| Formula | Symmetry | System | Method | Remark | Result |
|---|---|---|---|---|---|
| MgZrSnO4 | Pnma | - | ML-r²SCAN+U and HSE06 | - | ε_s 24.8 |
| (H3O)K(HSO4)2 | P21/c | migration of the sulfur vacancy, ion charge: 2, path: the easiest | ML-r²SCAN on a learned potential's paths | - | diffusion barrier 1.45 eV |
| monoclinic Te2O5(100) deposited on orthorhombic YBO3(100) | - | - | ML-r²SCAN+rVV10 with HSE06 band edges | - | valence-band offset (Te2O5 minus YBO3) -0.21 eV |
| Na9GaSb3O4 | P1 | oxygen vacancy, optimal growth conditions for forming the defect | ML-r²SCAN+rVV10 with HSE06 band edges | further charges may be stable | midgap formation energy 0.89 eV |
| TiO2(112) [I41/amd] deposited on hexagonal WS2(0001) | - | - | ML-r²SCAN+rVV10 | this method failed a lab check | ideal work of separation 0.28 J/m2 |
| Ti2CCl2–ZrS3 monolayer interface | - | - | ML-r²SCAN+rVV10 | - | work of adhesion W_adh for rigid separation 0.28 J/m2 |
| amorphous Ga80In11P9 oxide | - | - | ML-r2SCAN | a learned potential made the glass | static relative permittivity ε_r 10.7 |
| Tb3Ir3Al8 | Immm | neutral Al vacancy, Al-rich | ML-r2SCAN | - | defect formation enthalpy ΔH_f 2.03 eV |
| bilayer VNi2Te3 | - | - | ML-r²SCAN+rVV10 | this method failed a lab check | W_sep 0.357 J/m2 |
| MgScP3 | P21 | - | ML-r2SCAN | - | electron band mass 0.55 m_0 |
| CaMg2 on a Si(111) substrate | - | - | ML-r2SCAN | - | interface energy 0.12 J/m2 |
| HfTe2–BiOI monolayer interface | - | - | ML-r²SCAN+rVV10 | - | work of adhesion W_adh for rigid separation 0.21 J/m2 |
| TiFe2Tm2 | P4/mbm | - | ML-r2SCAN | - | intrinsic resistivity at 300 K 88 μΩ-cm |
| sinhalite (MgAlO(BO3)) | - | neutral oxygen vacancy, O-rich chemical potentials | ML-r2SCAN | - | defect formation enthalpy ΔH_f 6.70 eV |
| amorphous SiO2/HfO2 gate stack with 50% Ca–50% Sc oxide dipole layer | - | - | ML-r2SCAN | a learned potential made the glass; this method failed a lab check; the HfO2 is largely crystalline | threshold voltage shift -0.524 V |
| Sr3Sc2N4 | C2/c | scandium-on-nitrogen antisite | ML-DD-RSH-CAM | further charges may be stable | (0/−1) thermodynamic transition level above the valence band edge 2.47 eV |